Rough figures, taken from calculations and perturbed at random

## monoclinic HfO2, Y at a site normally held by Hf with a single Sn atom replacing Hf as its nearest neighbour
approximate HSE06 results
distance of the 0/-1 level below the conduction band: 5.08 eV